Estimates for ideal, clean interfaces

Within ML-estimated r2SCAN+rVV10, Ti(0001) (P63/mmc) on InBi(001) (P4/nmm) is found to have a work of separation of 2.13 J/m^2.